Formula	Functional	Remark	Result
glassy Ge0.6Te0.21Se0.19	ML-r²SCAN+rVV10	a learned potential made the glass	formation energy 0.04 eV/atom
amorphous SiO2/HfO2 with an oxide layer of 50% Be and 50% La, at 3.6×10¹⁴ cations/cm²	ML-r²SCAN	a learned potential made the glass; this method failed a lab check; the HfO2 is largely crystalline	threshold shift -0.354 V